Machine-learning estimates, not calculations

Formula, Method, Remark, Interfacial work of separation [J/m2]
hexagonal TaB2(10-11)/cubic NiO(100) interface, ML-r²SCAN+rVV10, this method failed a lab check: work of separation, 1.43